These calculated values have been blurred a little, so none is exact.

Checked the approximate r2SCAN minimum energy found with respect to the nearest pair for charge -1 and defect–defect distance 3.75 Å for F on O's site next to Sr on Zr's site in monoclinic ZrO2 (P21/c) and got 0.74 eV.
Within the approximate r2SCAN approximation, the minimum energy found with respect to the nearest pair for charge +1 and defect–defect distance 3.73 Å for a magnesium-for-gallium substitution adjacent to a fluorine-for-nitrogen substitution in GaN (gallium nitride) takes the value 0.7 eV.
Our approximate r2SCAN estimate of the minimum energy found with respect to the nearest pair for charge 0 and defect–defect distance 4.01 Å for a substitutional nitrogen dopant adjacent to a substitutional gallium dopant in Ge (germanium) is 0.49 eV.
The short answer is that the approximate r2SCAN minimum energy found with respect to the nearest pair for charge 0 and defect–defect distance 2.52 Å for Ge on C's site next to Sn on C's site in C (Fd-3m) (remark: Ge_C–Sn_C(0) may not be converged) is -3.7 eV.
Within approximate r2SCAN, the minimum energy found with respect to the nearest pair for charge +2 and defect–defect distance 3.61 Å for a chlorine-for-carbon substitution adjacent to a boron-for-silicon substitution in 4H-silicon carbide comes to 1.80 eV.
